compound; space group; case; functional; remark; result
Mo₃Si/InAlAs₂(001); -; -; ML-r2SCAN meta-GGA; -; specific interfacial energy 1.49 J m-2
Al(111)/TiC(001) interface; -; -; ML-r2SCAN+rVV10; this method failed a lab check; work of separation W_sep 2.14 J m-2
In₀.₈₁₂₅Al₀.₁₂₅Ga₀.₀₆₂₅As/In₀.₉₃₇₅Al₀.₀₆₂₅As heterojunction on InP(001); -; -; ML-HSE06+SOC; this method failed a lab check; valence band step from the second layer to the first layer -0.07 eV
orthorhombic FeYCuGe₂; No. 51; (011) facet; ML-r2SCAN meta-GGA; -; γ_surf 1.32 J m-2
tetragonal Ca₂V₅O₉; No. 123; -; ML-DFT (PBEsol); -; predicted band gap 0.00 eV
AsZn2AlTe4; I-42m; interstitial H; an ML model of the study of a defect (r2SCAN, against HSE06's band edges); further charges may be stable; defect formation energy (DFE) with EF at the center of the band gap, under defect-favoring growth conditions 1.47 eV
TlOs electrode on a-Al₂O₃; -; -; ML-r2SCAN meta-GGA; a learned potential made the glass; W_sep (unrelaxed) 0.33 J m-2
Cd(0001) on Li2O(110) (antifluorite structure); -; -; ML-r2SCAN+rVV10; this method failed a lab check; work of separation W_sep 0.68 J m-2